Neural-network predictions for known or invented materials

According to ML-r²SCAN, ScNiSi2 [Cmcm] has an interband contribution to ε_2 at 0.5 eV of 36.
According to ML-r2SCAN shifted to the HSE06 gap, AgCu4Co2LiF16 [P21] has a predicted absorption threshold measured from the band-gap energy of 0.02 eV.
At the ML-r²SCAN level, a (11-20)-oriented BiSr4O6 surface [R-3c] shows a tensile surface stress τ averaged over in-plane directions of 0.6 N/m.
According to ML-r²SCAN, Mg4Ge3 [C2/m] has a volume of 20 Å³/atom.